Estimates for ideal, clean interfaces

ML-estimated r2SCAN+rVV10 run on film of CrSi2-type NbGe2(0001) on body-centered cubic Li(111) finished: work of separation = 1.99 J/m^2
ML-estimated r2SCAN+rVV10 run on film of cubic LuS(100) on rhombohedral PtTe(0001) finished: work of separation = 1.21 J/m^2